Properties predicted by machine learning for materials that may not exist.

ML-r²SCAN gives Mg4NiCu in No. 180 a Fermi-level density of states of 0.406 per eV per atom. ML-r²SCAN predicts that TiCuMo2 in No. 11 has a Fermi-level density of states of 0.68 per eV per atom. ML-r²SCAN gives Mn3NiP2 in Pmc21 a Fermi-level density of states of 0.251 per eV per atom. ML-r²SCAN predicts that La2Pt4Al5 in No. 69 has a Fermi-level density of states of 0.317 per eV per atom.